Learned estimates of DFT results for real and hypothetical materials:

We ran ML-r2SCAN+rVV10 with HSE06 band edges on the F-43m BeSe(110)/Pm-3m RbCaF3(110) heterointerface and found that its valence band offset (film relative to the substrate) is 4.84 eV.